Estimates, from a fitted model

Columns: ML-estimated average volume per atom [Å³]; ML-estimated polycrystalline Young's modulus [GPa]; ML-estimated formation energy [eV/at.]; ML-estimated highest phonon frequency [THz]; ML-estimated characteristic Debye temperature [K]
VIn3H9S4 is 15.34 26.1 -0.24 68.2 210
TaNiTe2 is 22.4 55 -0.42 7.32 171
Ce2Ho5H7Ge4O14 is 12.69 115 -2.46 59.9 365
C2Re2ClF9 is 16.54 14.6 -1.65 40.1 153
K2NaAsO4 is 16.06 46.0 -2.00 25.5 328
Al0.24In0.76P is 24.1 93 -0.45 12.1 336
Cr4Cu3Ni12Ag is 11.79 198 0.00 9.19 402
AlH3I3N is 25.6 14.0 -0.66 71.3 139
Zr3Cu3.76Si6Au0.24 is 15.19 207 -0.56 12.1 480
CeO0.29F0.71BiS2 is 22.0 80 -2.00 12.0 231
Sm3P2Os2 is 20.2 137 -0.98 10.1 262
K2LiFeF6 is 13.20 67 -2.96 16.6 401
Ca0.9955Pr0.003Ti0.21Zr0.79S3 is 21.5 88 -1.99 12.2 357
H3N3NaO6P3Pb is 11.69 66 -1.46 65.3 364
CaMgV2Se7 is 23.4 43.3 -1.00 10.6 205
I4/mmm CeTmSi is 26.3 87 -0.68 7.78 231
Tb21Rh8Sn7C12 is 19.93 130 -0.75 17.4 283
K7NaW4O16 is 17.77 35.5 -2.34 28.4 247
Mg3PrH3O3I3 is 19.31 46.0 -1.88 51.9 230
Nd4Au2S9 is 22.1 83 -1.64 10.7 252
P63/m Au10Ba5Ga16 is 21.3 74 -0.50 5.60 218
Be2ZnSnSb2Se7 is 24.6 48.2 -0.55 16.0 220
Yb9Sb5O5 is 21.8 83 -2.20 10.8 199
K4ZrMg12Ge2O20 is 12.51 143 -2.80 23.0 576
CsSb3Br3Cl4 is 32.6 18.0 -1.00 8.53 132
Rb2Ru5O16 is 14.55 85 -1.09 24.1 284
NaC6Cl5 is 18.83 13.0 -0.25 44.3 201
C2221 CeGaSb2 is 27.2 85 -0.78 5.87 229
platinum(IV) bromide is 28.3 22.4 -0.36 7.51 126
CoH9C4IN is 11.27 17.9 -0.12 99.9 237
LuGe2Pt2 is 17.73 76 -0.85 7.34 183
C2/m Dy5Re2O12 is 13.14 201 -3.20 22.8 402